Estimated by a model fitted to DFT

According to ML-HSE06 hybrid DFT, vanadium in an interstitial position paired with Cl in an interstitial position in diamond cubic silicon has a binding energy of the complex (Clᵢ• + vanadiumᵢ• → (Clᵢ-vanadiumᵢ)••, positive means attraction) of 0.53 eV.
At the surrogate HSE06 hybrid DFT level, a missing Ga atom paired with a Hf substitutional on Ga in wurtzite gallium(III) nitride shows a binding energy of the complex (Hf_Ga• + V_Ga′ → (Hf_Ga-V_Ga)×, positive means attraction) of 1.04 eV.
At the estimated HSE06 hybrid DFT level, a Mo substitutional on Zr paired with a Cl substitutional on O in monoclinic zirconium oxide shows a binding energy of the complex (neutral pair from neutral constituents, positive means attraction) of 1.05 eV.
At the estimated HSE06 hybrid DFT level, a P substitutional on Si paired with a Cl substitutional on O in zircon (ZrSiO₄) shows a binding energy of the complex (EF at the VBM, positive means attraction) of -0.35 eV.
According to estimated HSE06 hybrid DFT, a Li substitutional on Hf paired with a Ga substitutional on O in HZO (#7) (an ordered alloy) has a binding energy of the complex (Ga_O′′ + Li_Hf′′′ → (Ga_O-Li_Hf)′′′′′, positive means attraction) of -0.53 eV.
At the ML-predicted HSE06 hybrid DFT level, Cl in an interstitial position paired with a C substitutional on O in B4 zinc(II) oxide shows a binding energy of the complex (C_O× + Clᵢ• → (C_O-Clᵢ)•, positive means attraction) of 0.95 eV.
According to surrogate HSE06 hybrid DFT, N on O's site next to interstitial N in wurtzite BeO (P63mc) has a binding energy of the complex (N_O′ + Nᵢ× → (N_O-Nᵢ)′, positive means attraction) of 0.89 eV.
According to ML-HSE06 hybrid DFT, a Ga substitutional on N paired with a B substitutional on Si in beta-silicon nitride (#176) has a binding energy of the complex (EF at midgap, positive means attraction) of 0.98 eV.
According to surrogate HSE06 hybrid DFT, a Cl substitutional on O paired with a B substitutional on Al in alpha-aluminium oxide has a binding energy of the complex (B_Al′′ + Cl_O• → (B_Al-Cl_O)′, positive means attraction) of 2.62 eV.
According to estimated HSE06 hybrid DFT, a Se substitutional on O paired with a Na substitutional on Si in low quartz (silicon dioxide) has a binding energy of the complex (Na_Si• + Se_O• → (Na_Si-Se_O)••, positive means attraction) of 6.5 eV.
At the ML-HSE06 hybrid DFT level, Al on In's site next to interstitial F in InGaZnO4 (P2/m) (an ordered alloy) shows a binding energy of the complex (Al_In× + Fᵢ• → (Al_In-Fᵢ)•, positive means attraction) of 0.63 eV.
At the estimated HSE06 hybrid DFT level, Cl in an interstitial position paired with a Ti substitutional on Ga in β-gallia shows a binding energy of the complex (Fermi level at the host's own trapped hole's level, positive means attraction) of -0.21 eV.
According to ML-predicted HSE06 hybrid DFT, P on Hf's site next to S on O's site in HfO2 (Pca21) has a binding energy of the complex (P_Hf• + S_O•••••• → (P_Hf-S_O)•••••••, positive means attraction) of 1.1 eV.
At the surrogate HSE06 hybrid DFT level, O in an interstitial position paired with a Ga substitutional in germanium-I shows a binding energy of the complex (Ga_Ge′ + Oᵢ× → (Ga_Ge-Oᵢ)′, positive means attraction) of 0.12 eV.
According to ML-estimated HSE06 hybrid DFT, Hf on Ga's site next to S on As's site in zinc-blende GaAs (F-43m) has a binding energy of the complex (Hf_Ga• + S_As• → (Hf_Ga-S_As)••, positive means attraction) of -0.32 eV.
At the ML-HSE06 hybrid DFT level, H in an interstitial position paired with a Lu substitutional on Ga in cubic gallium antimonide shows a binding energy of the complex (Lu_Ga× + Hᵢ′ → (Lu_Ga-Hᵢ)′, positive means attraction) of 0.29 eV.
According to ML-HSE06 hybrid DFT, F in an interstitial position paired with a Sb substitutional on Si in 4H-silicon carbide (#186) has a binding energy of the complex (Sb_Si• + Fᵢ′ → (Sb_Si-Fᵢ)×, positive means attraction) of 0.6 eV.
At the estimated HSE06 hybrid DFT level, a P substitutional on B paired with a C substitutional on N in h-boron nitride (#194) shows a binding energy of the complex (C_N′ + P_B•• → (C_N-P_B)•, positive means attraction) of 3.62 eV.
At the ML-predicted HSE06 hybrid DFT level, an Y substitutional paired with a Se substitutional in diamond (carbon) shows a binding energy of the complex (Se_C× + Y_C′ → (Se_C-Y_C)′, positive means attraction) of 1.23 eV.
According to estimated HSE06 hybrid DFT, H in an interstitial position paired with a La substitutional on Y in cubic yttrium(III) oxide has a binding energy of the complex (EF at the CBM, positive means attraction) of 0.01 eV.
According to ML-predicted HSE06 hybrid DFT, a Zr substitutional on La paired with a Mg substitutional on La in hexagonal lanthanum(III) oxide has a binding energy of the complex (Mg_La′ + Zr_La′ → (Mg_La-Zr_La)′′, positive means attraction) of 0.19 eV.
According to ML-estimated HSE06 hybrid DFT, a W substitutional on In paired with a Cd substitutional on In in bixbyite indium sesquioxide has a binding energy of the complex (Cd_In′ + W_In••• → (Cd_In-W_In)••, positive means attraction) of 1.37 eV.
At the ML-estimated HSE06 hybrid DFT level, Be in an interstitial position paired with a Sr substitutional on Zn in zinc-blende ZnS (#216) shows a binding energy of the complex (Sr_Zn× + Beᵢ•• → (Sr_Zn-Beᵢ)••, positive means attraction) of 0.29 eV.
At the surrogate HSE06 hybrid DFT level, Cu in an interstitial position paired with a Cd substitutional on Ga in zinc-blende gallium(III) phosphide shows a binding energy of the complex (Cd_Ga′ + Cuᵢ• → (Cd_Ga-Cuᵢ)×, positive means attraction) of 0.59 eV.